# Neural-network predictions for materials that may not exist (not simulated directly)

Ca2Ti2CdPdO6 in P3
functional: ML-HSE06 hybrid DFT
high-frequency dielectric constant: 6.90

Sr6Bi2ON in Fm-3m
functional: ML-r2SCAN+rVV10
bulk modulus B0: 47.7 GPa

CuZrV4 in F-43m
functional: ML-r2SCAN meta-GGA
plasma energy: 2.97 eV

non-crystalline In7Sn8Se60Te25
functional: ML-r2SCAN meta-GGA
remark: a learned potential made the glass
dielectric constant κ (static): 19.7

a-Sc2Si2S7 on top of Ge
functional: ML-r2SCAN with hybrid band edges
remark: a learned potential made the glass; this method failed a lab check
conduction band offset (insulator relative to the semiconductor): 2.05 eV

ML Bi2Te3 contacted by Hf(0001)
functional: ML-r2SCAN+rVV10 with HSE06 band edges
remark: this method failed a lab check
electron barrier height: -0.67 eV

V6Sb4Ir5Ru5 in Cmcm
functional: ML-r2SCAN meta-GGA
formation energy: -0.32 eV/atom

P3121 IrGe4(0001) on R-3m Ca2Pt3O8(0001)
functional: ML-r2SCAN+rVV10
remark: this method failed a lab check
work of separation: 1.84 J/m²

amorphous Si56Ca34Y10 oxide
functional: ML-r2SCAN meta-GGA
remark: a learned potential made the glass
dielectric constant κ (static): 8.4

MgIr2 on ZnTe(001)
functional: ML-r2SCAN meta-GGA
interface energy: 0.66 J/m²

Na2InSbSe4 in Cm
functional: ML-r2SCAN meta-GGA
remark: without LO-TO splitting
highest-frequency Γ mode without LO–TO splitting: 227 1/cm

amorphous Co66Mg34 oxynitride with 26% N
functional: ML-r2SCAN+rVV10
remark: a learned potential made the glass
E: 111 GPa

Ba2MnPd6 in Fm-3m
functional: ML-r2SCAN meta-GGA
modulus of rigidity (G): 25.0 GPa

tetragonal Ag<sub>2</sub>BeSnS<sub>4</sub> in P-42m, No. 111, single Ag ↔ Be site swap, charge: 0
functional: ML-r2SCAN meta-GGA
swap energy ΔE_swap for two nearby atoms: 0.21 eV

GeS2 in Fdd2, F_S defect
functional: ML-HSE06 hybrid DFT
remark: further charges may be stable
E(1+/0) - E_VBM: 1.85 eV

C8H14N4O4 in Cc, v_H^{0} defect, H-rich limit
functional: ML-r2SCAN+rVV10
formation energy: 1.77 eV